Surrogate-model predictions

compound, functional, W_sep [J m-2]
TiSi (110)/Ni2Si (001) junction, estimated r²SCAN+rVV10, 3.78